Estimated by a model fitted to DFT

P4mm PbTiO3(210) on P-4m2 InGaP2(100) [zincblende (110)] | ML-estimated r2SCAN+rVV10 | separation work: 0.98 J/m^2
cubic ScB12(110) on a hexagonal Ta2AlC(0001) substrate | ML-estimated r2SCAN+rVV10 | separation work: 5.02 J/m^2